Calculated results with some random noise added

{"compound": "polar orthorhombic HfO2", "system": "Zr_Hf-Zr_Hf complex", "method": "approximate HSE06", "energy lowering upon pairing, Zr_Hf(0) + Zr_Hf(0) → Zr_Hf–Zr_Hf(0) [eV]": 0.23}